{"formula": "Cu8Co4La4Se15O5", "sg": "P21", "xc": "ML-r2SCAN+U", "estimated band gap [eV]": 0.00}
{"formula": "Al3Y4BAs8", "sg": "P-6m2", "xc": "ML-r2SCAN+rVV10", "B0 [GPa]": 77}